Estimates for ideal, clean interfaces

TiRu(110) [Pm-3m]/TbZn(111) [Pm-3m] interface
functional: ML-estimated r2SCAN+rVV10
work of separation: 3.24 J m⁻²

Mo(110) [Im-3m]/Dy₂O₂Te(101) [I4/mmm] interface
functional: ML-estimated r2SCAN+rVV10
remark: this method failed a lab check: work of separation
work of separation: 1.72 J m⁻²

CdCl₂(0001) [R-3m]/CaGe₂O₅(010) [P-1] interface
functional: ML-estimated r2SCAN+rVV10
work of separation: 0.35 J m⁻²

YSi₂(10-11) [P6/mmm]/SrZrO₃(100) [Pm-3m] interface
functional: ML-estimated r2SCAN+rVV10
remark: this method failed a lab check: work of separation
work of separation: 0.96 J m⁻²

K₂SiF₆(111) [Fm-3m]/FeP₂(001) [Pnnm] interface
functional: ML-estimated r2SCAN+rVV10
work of separation: 0.47 J m⁻²

TlAsS₂(001) [P2₁/c]/GaN(110) [F-43m] interface
functional: ML-estimated r2SCAN+rVV10
work of separation: 0.68 J m⁻²

CoB(001) [Pnma]/Ti₆Ge₅(010) [Ibam] interface
functional: ML-estimated r2SCAN+rVV10
work of separation: 3.48 J m⁻²

Cmcm NaAlF4(010) on P4/nmm WO3(001)
functional: ML-estimated r2SCAN+rVV10
work of separation: 0.22 J m⁻²

AlSb(110) [F-43m]/ZnGa₂O₄(110) [Fd-3m] interface
functional: ML-estimated r2SCAN+rVV10
work of separation: 1.61 J m⁻²

Pnnm OsAs2(010) on Pnma BaI2(001)
functional: ML-estimated r2SCAN+rVV10
work of separation: 0.51 J m⁻²

RuO₂(100) [P4₂/mnm]/YAlO₃(001) [Pnma] interface
functional: ML-estimated r2SCAN+rVV10
remark: this method failed a lab check: work of separation
work of separation: 2.88 J m⁻²

Ca₂ZnN₂(001) [I4/mmm]/PtP₂(100) [Pa-3] interface
functional: ML-estimated r2SCAN+rVV10
work of separation: 0.98 J m⁻²

Hf₅Si₃(0001) [P6₃/mcm]/WSi₂(110) [I4/mmm] interface
functional: ML-estimated r2SCAN+rVV10
work of separation: 3.84 J m⁻²

ZrTe(10-10) [P-6m2]/CaHCl(001) [P4/nmm] interface
functional: ML-estimated r2SCAN+rVV10
remark: this method failed a lab check: work of separation
work of separation: 0.36 J m⁻²

P63/mmc GaSe(0001) on P63/m Si3N4(0001)
functional: ML-estimated r2SCAN+rVV10
work of separation: 0.45 J m⁻²

BeO₂H₂(001) [P2₁2₁2₁]/HfSe₂(0001) [P-3m1] interface
functional: ML-estimated r2SCAN+rVV10
work of separation: 0.24 J m⁻²

AgBr(111) [Fm-3m]/AlNbO₄(001) [C2/m] interface
functional: ML-estimated r2SCAN+rVV10
work of separation: 0.34 J m⁻²

Bi₂O₂Se(103) [I4/mmm]/PbS(110) [Fm-3m] interface
functional: ML-estimated r2SCAN+rVV10
work of separation: 0.61 J m⁻²

Yb(111) [Fm-3m]/InOF(100) [Fddd] interface
functional: ML-estimated r2SCAN+rVV10
remark: this method failed a lab check: work of separation
work of separation: 3.13 J m⁻²

TiAl(101)/NaCl(001) (rock salt type) stack
functional: ML-estimated r2SCAN+rVV10
remark: this method failed a lab check: a work of adhesion's change between two substrates
work of separation: 0.35 J m⁻²

Ru₄Si₃(001) [Pnma]/BaSnO₃(100) [Pm-3m] interface
functional: ML-estimated r2SCAN+rVV10
remark: this method failed a lab check: work of separation
work of separation: 2.02 J m⁻²

CaAg(111) [Cmcm]/DyH₂(110) [Fm-3m] interface
functional: ML-estimated r2SCAN+rVV10
work of separation: 1.2 J m⁻²

DyH₂(110) [Fm-3m]/YCrO₃(100) [Pnma] interface
functional: ML-estimated r2SCAN+rVV10
remark: this method failed a lab check: work of separation
work of separation: 2.27 J m⁻²

C2/m TiO(20-1) on Fm-3m PbTe(100)
functional: ML-estimated r2SCAN+rVV10
remark: this method failed a lab check: work of separation
work of separation: 1.18 J m⁻²

I4/m Ti5Te4(110) on Cmcm VB(010)
functional: ML-estimated r2SCAN+rVV10
work of separation: 2.44 J m⁻²

WC(11-20) [P-6m2]/K₂SiF₆(110) [Fm-3m] interface
functional: ML-estimated r2SCAN+rVV10
remark: this method failed a lab check: work of separation
work of separation: 0.57 J m⁻²

Fm-3m ZrO2(110) on Fmmm Cs2P3(100)
functional: ML-estimated r2SCAN+rVV10
work of separation: 0.52 J m⁻²

InSe(0001) [R3m]/GeTe(111) [Fm-3m] interface
functional: ML-estimated r2SCAN+rVV10
work of separation: 0.37 J m⁻²

Pb(111) on TiAl-ended Ti3AlC(001) (antiperovskite structure)
functional: ML-estimated r2SCAN+rVV10
remark: this method has passed no lab check, and failed one on pairs that react
work of separation: 1.69 J m⁻²

Ni₃Sn₄(100) [C2/m]/SnS₂(0001) [P-3m1] interface
functional: ML-estimated r2SCAN+rVV10
remark: this method failed a lab check: work of separation
work of separation: 1.28 J m⁻²

Pm-3m LuPd(100) on P63/mmc Ti(0001)
functional: ML-estimated r2SCAN+rVV10
work of separation: 3.66 J m⁻²

TmAu(100) [Pm-3m]/Ti₉Se₂(010) [Pbam] interface
functional: ML-estimated r2SCAN+rVV10
work of separation: 2.6 J m⁻²